Rough figures, taken from calculations and perturbed at random

approximate DFT-HSE06 run on baddeleyite-type HfO2, substitutional La on the Hf site adjacent to substitutional Nb on the Hf site finished: trap level Et − Ev (+/0) = 0.67 eV